Au2SrSb2 (P4/nmm); ML-r²SCAN+rVV10; rms electron group velocity at E_F: 7.59 ×10⁵ m/s